Machine-learning estimates, not calculations

[surrogate r2SCAN+rVV10] Cu3Al(100)/BaMg2As2(0001) (remark: this method failed a lab check: work of separation): work of separation = 1.17 J/m²
[surrogate r2SCAN+rVV10] R-3m AgScO2(01-12) on Pnma BaCu2S2(100): work of separation = 1.07 J/m²
[surrogate r2SCAN+rVV10] I4/mmm Mn2Au(110) on R-3c Al2O3(0001) (remark: this method failed a lab check: work of separation): work of separation = 1.51 J/m²
[surrogate r2SCAN+rVV10] Fm-3m Cu(111) on Pm-3m TmMg(100): work of separation = 2.88 J/m²
[surrogate r2SCAN+rVV10] P21/m Ta2Se3(10-1) on C2/m Ti8Se3(001): work of separation = 1.53 J/m²
[surrogate r2SCAN+rVV10] iron(II,III) oxide (100)/barium indate (100) (remark: this method failed a lab check: work of separation): work of separation = 2.37 J/m²
[surrogate r2SCAN+rVV10] Pm-3m CuAu3(111) on P63/mmc Ru(10-11): work of separation = 3.56 J/m²
[surrogate r2SCAN+rVV10] boron subphosphide (10-11)/TmNiSb(100): work of separation = 2.64 J/m²